Read every value below as a machine-learned estimate of what the stated method would give, not as a calculation or measurement. Some random noise has been added.

Within the ML-estimated r2SCAN+rVV10 approximation, the relaxed separation work (lower of the values for leaving the impurity on the film or on the substrate) for the Ir(001)/IrO2(101) (rutile structure) interface after the addition of 1.3e15 S atoms per square centimetre (remark: this method has passed no lab check, and failed one on pairs that react) takes the value 0.93 J/m².
The table lists the ML-estimated r2SCAN+rVV10 interfacial work of separation for Ta-terminated TaN(10-11) (tungsten carbide structure) coated with CoAl(110), with O at 3/4 monolayer coverage at the boundary (remark: this method has passed no lab check, and failed one on pairs that react) as about 1.8 J/m².
With exchange and correlation described by ML-estimated DFT (r2SCAN), the impurity-modified work of separation for a film of TiN(001) on Ta2C(01-11) (anti-CdI2 structure) with 3.8 S atoms per square nanometre at the interface (remark: not checked against measurements) is about 0.3 J/m².
This section concerns the Ta interstitial at the interface of amorphous Y2Zr2O7 on Si3Ge(001) (remark: an idealized interface; a learned potential made the glass), whose dopant segregation energy in ML-estimated DFT (r2SCAN) is -0.1 eV.
For the interface segregation energy for a single Cr interstitial at the interface that Si(001) forms with amorphous ScTaO4 (remark: an idealized interface; a learned potential made the glass), the ML-estimated DFT (r2SCAN) value is -0.1 eV.
The short answer is that the ML-estimated hybrid DFT (HSE06) Eb for neutral defects (energy released on pairing) for the complex formed by a zinc vacancy and an interstitial tungsten atom in ZnTe (zinc telluride) is about 3.3 eV.
Applied to Hf-terminated SrHfO3(010) (orthorhombic perovskite structure) covered first with 0.46 ML of O and then with Fe(110) (remark: this method failed a lab check: a work of adhesion's change between two substrates), ML-estimated r2SCAN+rVV10 gives the interfacial work of separation (both surfaces relaxed, impurity retained by the one that binds it more strongly) as 1.10 J/m².
What does ML-estimated hybrid DFT (HSE06) give for the binding energy E_b (neutral pair from neutral constituents, positive = bound) of interstitial Nb next to interstitial Zn in hexagonal La2O3 (P-3m1)? 1.3 eV.
